Provenance: each value below was estimated by a machine-learned model emulating the named method, and none was calculated or measured. Some random noise has been added.

The estimated HSE06 number for the pair binding energy (energy of the isolated neutral defects minus that of the neutral pair) of the nearest-neighbour configuration of an interstitial Cu atom and N substituting for Ge in germanium is 1.45 eV.
Result for one Hf atom in an interstitial position trapped by a single GaV defect in Ge, estimated HSE06 level, sequential binding energy (energy with which the preformed neutral cluster holds one further neutral interstitial): about 3.1 eV.
Density functional theory with estimated HSE06 puts the pair binding strength (energy by which the neutral pair lies below its separate neutral constituents) for monolayer MoTe2 with an added F atom on top of the layer sitting right next to the S_Mo substitutional defect at 0.87 eV.
With the estimated HSE06 functional, the complex binding energy (sum of the two neutral formation energies minus that of the neutral pair) for a defect pair in zinc-blende ZnSe with the Na_i defect next to an extra O atom between lattice sites works out to about 1.9 eV.
Method: estimated r2SCAN; property: segregation energy per atom (most stable interface position minus a position inside the semiconductor); structure: the C_Si substitutional defect at the interface of Si(001) with an overlayer of amorphous Ba0.8La0.2O1.1 (remark: an idealized interface; a learned potential made the glass); value: about -1.6 eV.
